NbFeGe$_2$ (I4/mmm), (100) face | ML-r2SCAN+rVV10 | surface energy σ 1.73 J m-2
Sr3MnN2 (P1) | ML-r2SCAN | bulk resistivity at room temperature 63 micro-ohm cm
ZrIBr$_2$ (C2) | ML-HSE06 with spin-orbit coupling | predicted band-gap energy 0.89 eV
film of zinc diphosphide (001) (P4$_3$2$_1$2) on magnesium sulfide (100) (Fm-3m), lattice match 2 | ML-r2SCAN+rVV10 (remark: this method failed a lab check) | ideal work of separation (W$_{sep}$) 0.47 J m-2
La$_8$WBi$_7$O$_{32}$ (P1), (011) face | ML-r2SCAN | surface energy σ 0.72 J m-2
monolayer BiOCl on Sb(01-12) | ML-r2SCAN+rVV10 with HSE06 band edges (remark: this method failed a lab check) | n-type SBH -0.17 eV
Pd$_5$As$_3$ (C2/c) | ML-r2SCAN+rVV10 | predicted band-gap energy 0.00 eV
Si$_{0.45}$In$_{0.43}$Sn$_{0.12}$O$_{1.785}$ glass | ML-r2SCAN+rVV10 (remark: a learned potential made the glass) | density 4.74 g/cm3
CuMgSc$_2$Ga$_2$O$_8$ (Pm) | ML-r2SCAN+U | predicted band-gap energy 1.41 eV
Ge$_{35}$Sb$_9$Se$_{42}$Sn$_{14}$ glass | ML-r2SCAN (remark: a learned potential made the glass) | low-frequency dielectric constant 29.6
KScAs$_2$O$_7$ (P-1), at a temperature of 300 K | ML-r2SCAN | k$_L$ (no isotope scattering) 1.26 W/(m K)
Cd on AlN(10-10) | ML-r2SCAN with HSE06 band edges (remark: this method failed a lab check) | n-type SBH 2.77 eV
Ta$_{0.68}$Si$_{0.29}$Al$_{0.03}$O$_{2.325}$ glass | ML-r2SCAN+rVV10 (remark: a learned potential made the glass) | modulus of elasticity 80 GPa
1L platinum diselenide supported on Td-WTe$_2$ | ML-r2SCAN+rVV10 with HSE06 band edges (remark: this method failed a lab check) | n-type SBH 0.74 eV
amorphous Al49Na30C21 oxide | ML-r2SCAN+rVV10 (remark: a learned potential made the glass) | energy of formation -2.78 eV/atom
Li$_2$SnSiS$_4$ (I-42m) | ML-r2SCAN | predicted band-gap energy 2.17 eV